Approximate values: calculated results with some random noise added.

As for Sn<sub>i</sub> diffusion in GaAs (neutral charge state) (remark: The lowest form's or the saddle's largest moves, in the smaller cell and then in HSE06, add up to over 0.8 Å, so HSE06's value is less sure), the migration barrier (in all three dimensions) with approximate r2SCAN comes out at 0.57 eV.
Result for Cl<sub>i</sub> diffusion in Al<sub>2</sub>O<sub>3</sub> (R-3c, rhombohedral, corundum, 1- charge state) (remark: In r2SCAN a form with the displaced host atom further from the guest, or the host further rearranged, lies up to 0.2 eV below the lowest compact form; The r2SCAN search in 270 sites also met a path whose top is at only about 0.8 eV), approximate HSE06 level, migration barrier (in all three dimensions): 1.32 eV.
The approximate r2SCAN number for the migration barrier (within the (0 0 1) plane) of Li<sub>i</sub> diffusion in BN (P6<sub>3</sub>/mmc, hexagonal, hexagonal, 1+ charge state) is 0.36 eV.
At the approximate r2SCAN level, the migration barrier (in all three dimensions) for O migration by the interstitial mechanism in GaAs (F-43m, zinc-blende, charge 0) is 1.64 eV.
Within approximate HSE06, the migration barrier (along [0 0 1]) for S<sub>i</sub> diffusion in GeO<sub>2</sub> (P4<sub>2</sub>/mnm, tetragonal, rutile, neutral charge state) comes to 1.04 eV.
For B migration by the interstitial mechanism in Si (Fd-3m, diamond-cubic, charge +1), the migration barrier (in all three dimensions) expected from approximate r2SCAN is 0.30 eV.
The approximate HSE06 functional places the migration barrier (within the (0 0 1) plane) for Zr<sub>i</sub> diffusion in BeO (P6<sub>3</sub>mc, hexagonal, wurtzite, 2+ charge state) (remark: If the spin changes on the way, to 2 unpaired electrons, the barrier in r2SCAN could be as low as 1.98 eV) at 2.05 eV.
We consider As<sub>i</sub> diffusion in Ge (1+ charge state), for which the approximate r2SCAN migration barrier (in all three dimensions) is 0.01 eV.
Density functional theory with approximate r2SCAN puts the migration barrier (along [0 1 0]) for Cu migration by the vacancy mechanism in NiSi (Pnma, orthorhombic, on Ni's site, paired with a vacancy of Ni) at about 2.7 eV.
Q: What is the approximate r2SCAN migration barrier (in all three dimensions) for Ca migration by the interstitial mechanism in Ge (Fd-3m, diamond-cubic, charge +2)? A: 1.19 eV.
